Output of a DFT surrogate (not simulated directly).

| Formula | Method | Remark | Result |
|---|---|---|---|
| Zn0.3125Hg0.6875Te/Hg0.125Zn0.125Mg0.75Te heterojunction on a (001) InP substrate | ML-HSE06+SOC | this method failed a lab check | band offset VBM(Hg0.6875Zn0.3125Te) − VBM(Hg0.125Zn0.125Mg0.75Te) 0.80 eV |
| GaP0.5625As0.4375/aluminum arsenide heterojunction on a (001) In0.1875Al0.8125P substrate | ML-HSE06+SOC | this method failed a lab check | band offset VBM(GaAs0.4375P0.5625) − VBM(AlAs) 0.25 eV |
| In0.125Ga0.875As0.9375P0.0625/AlSb0.4375P0.5625 heterojunction on a (001) GaAs substrate | ML-HSE06+SOC | this method failed a lab check | band offset VBM(In0.125Ga0.875As0.9375P0.0625) − VBM(AlP0.5625Sb0.4375) 0.01 eV |
| In0.1875Ga0.8125As0.25Sb0.75/Al0.5Ga0.5As0.125Sb0.875 heterojunction on a (110) GaSb substrate | ML-HSE06+SOC | this method failed a lab check | band offset VBM(In0.1875Ga0.8125As0.25Sb0.75) − VBM(Al0.5Ga0.5As0.125Sb0.875) 0.18 eV |
| In0.0625Al0.9375As0.25Sb0.75/In0.4375Al0.5625As0.625P0.375 heterojunction on a (001) GaAs substrate | ML-HSE06+SOC | this method failed a lab check | band offset VBM(In0.0625Al0.9375As0.25Sb0.75) − VBM(In0.4375Al0.5625As0.625P0.375) 0.95 eV |
| GaSb0.5As0.5/Sn0.03125Si0.96875 heterojunction on a (001) Si0.75Ge0.25 substrate | ML-HSE06+SOC | this method failed a lab check | band offset VBM(GaAs0.5Sb0.5) − VBM(Si0.96875Sn0.03125) 0.92 eV |
| Si0.90625Sn0.09375/Al0.75Ga0.25As0.9375Sb0.0625 on Si(001) | ML-HSE06+SOC | this method failed a lab check | band offset VBM(Si0.90625Sn0.09375) − VBM(Al0.75Ga0.25As0.9375Sb0.0625) 0.15 eV |
| Si0.71875Ge0.28125/Ge0.875Sn0.125 on Si(001) | ML-HSE06+SOC | this method failed a lab check | band offset VBM(Si0.71875Ge0.28125) − VBM(Ge0.875Sn0.125) -1.02 eV |
| In0.0625Al0.5625Ga0.375As/Al0.75Ga0.25As0.25Sb0.75 heterojunction on a (001) In0.75Ga0.25As substrate | ML-HSE06+SOC | this method failed a lab check | band offset VBM(In0.0625Al0.5625Ga0.375As) − VBM(Al0.75Ga0.25As0.25Sb0.75) -0.32 eV |
| Si0.28125Ge0.71875/GaP0.5Sb0.5 on Zn0.3125Mg0.6875S(001) | ML-HSE06+SOC | this method failed a lab check | band offset VBM(Si0.28125Ge0.71875) − VBM(GaP0.5Sb0.5) -0.02 eV |
| In0.8125Ga0.1875As0.875Sb0.125/aluminum antimonide heterojunction on a (001) GaSb substrate | ML-HSE06+SOC | this method failed a lab check | band offset VBM(In0.8125Ga0.1875As0.875Sb0.125) − VBM(AlSb) -0.04 eV |
| In0.5625Al0.4375As0.75Sb0.25/Al0.375Ga0.625As0.875P0.125 heterojunction on a (001) GaAs substrate | ML-HSE06+SOC | this method failed a lab check | band offset VBM(In0.5625Al0.4375As0.75Sb0.25) − VBM(Al0.375Ga0.625As0.875P0.125) 0.63 eV |